Estimates for ideal, clean interfaces

According to surrogate r²SCAN+rVV10, Al(001) on WB(112) (α-MoB structure) (remark: this method has passed no lab check, and failed one on pairs that react) has a separation work of 3.02 J m-2.

According to surrogate r²SCAN+rVV10, tetragonal HfSiS(001) deposited on cubic MgTe2(100) (remark: this method failed a lab check: work of separation) has an ideal work of separation (W_sep) of 0.33 J m-2.